Estimated by a model fitted to DFT

4H-SiC (P63mc), Fe on C's site next to interstitial vanadium (V, which isn't a vacancy) | ML-HSE06 | E_b for Fe_C[-] + vanadium_i[0] ⇌ (Fe_C–vanadium_i)[-] (isolated defects minus complex) 1.85 eV
wurtzite GaN, Li replacing a Ga atom next to Sn at a Ga site | ML-estimated HSE06 | binding energy (positive if they attract) (Fermi level at mid-gap) 1.01 eV